# Values estimated by a neural network (not simulated directly)

Ga4As3P (P-43m), Ge on Ga's site by ML-r2SCAN+rVV10 with HSE06 band edges (remark: further charges may be stable) => (0/+1) CTL above the VBM 1.61 eV
amorphous 48.1Ta2O5·28.1TiO2·23.7SiO2 by ML-r2SCAN+rVV10 (remark: a learned potential made the glass) => energy of formation from the elements -3.06 eV per atom
junction between InP0.3125As0.6875 and In0.4375Al0.375Ga0.1875As0.75Sb0.25 on InAs0.8125Sb0.1875(001) by ML-HSE06+SOC (remark: this method failed a lab check) => conduction band step from InAs0.6875P0.3125 to In0.4375Al0.375Ga0.1875As0.75Sb0.25 0.39 eV
α-LaB3O6, neutral O vacancy (VO), O-rich by ML-DFT (r2SCAN) => defect formation energy 5.93 eV
tetragonal Sc2Au3Zn4Al (P-4m2, No. 115) by ML-DFT (r2SCAN) => shear elastic modulus 23.6 GPa
tetragonal BeCN2 (I-4m2, No. 119) by ML-DFT (r2SCAN) => ε(0) 6.32
Ba2TiSi2O8(100) covered by Sn(110) by ML-r2SCAN+rVV10 (remark: this method failed a lab check) => interface separation energy 0.62 J/m^2
orthorhombic YZr2N3 (103) (Immm, No. 71) by ML-DFT (r2SCAN) => work function 1.75 eV
trigonal Mg4V2O9 (P-3c1, No. 165) by ML-r2SCAN, quasi-harmonic to first order => mean linear thermal expansion coefficient at 300 K from r2SCAN 10.2 ×10⁻⁶ K⁻¹
junction between Hg0.5625Cd0.3125Mg0.125S0.375Se0.625 and In0.3125Al0.0625Ga0.625As0.8125P0.1875 on GaAs0.75Sb0.25(110) by ML-HSE06+SOC (remark: this method failed a lab check) => conduction band step from Hg0.5625Cd0.3125Mg0.125S0.375Se0.625 to In0.3125Al0.0625Ga0.625As0.8125P0.1875 0.69 eV
cubic Li2PtH6 (Fm-3m, No. 225), V_H migration, ion charge: 2, path: the easiest by ML-r2SCAN+rVV10 on a learned potential's paths => migration energy 0.48 eV
triclinic Si9H15BN8 (P-1, No. 2) by ML-hybrid DFT (HSE06) => predicted band-gap energy 5.42 eV